Estimates, from a fitted model

Columns: ML-estimated static dielectric constant; ML-estimated ΔH_f [eV/atom]
P-1 As4Na2Ni5O16 = 8.0 -1.56
GeO6TeZn = 11.5 -1.58
ZnGeS3 = 9.6 -0.68
As2Ge3 = 26.3 -0.05
Ca3N7Nb3 = 31.4 -1.31
B3O7RbZn2 = 5.9 -2.40
Pnma NdO6OsTi = 27.2 -2.62
Pnma CuO5SrY2 = 15.8 -3.08
CsBr0.29Cl0.71 = 6.7 -2.25
Ba0.9Pb0.1ZrO3 = 63 -3.58
NbO6SmTi = 33.5 -3.35
Rb2InI5 = 7.5 -1.15
Fe4Mg3O24P6 = 9.0 -2.47
Ag4GaO6Sb = 11.6 -1.01
Pnma AlCaO3 = 16.2 -3.22
As2Ba5Nb2O15 = 15.6 -2.84
R-3m Ba2Ir3O8 = 17.2 -1.66
Zn4YSm3O10 = 16.6 -2.93
BiLiO12Rb2W3 = 22.2 -2.16
BiCo0.1Mn0.9O3 = 34.3 -1.64
I41/amd O4PtSi = 7.3 -1.77
As6Ba3N8O6 = 10.7 -0.98
Rb2Hg2Mo3O12 = 10.4 -1.77
P21/m SrTm6Si7O24 = 8.6 -3.57
Ba2EuTaO6 = 36.1 -3.44
NaMg0.92Zn0.08PO4 = 7.2 -2.81
VBO4 = 7.2 -2.42
LiCaAsO4 = 8.6 -2.45
BeGaGeHO5 = 7.4 -2.16
Cmce K0.06I0.94 = 6.2 -0.18
C0.92N0.08 = 5.9 0.06
K3S6SbZn2 = 9.2 -1.04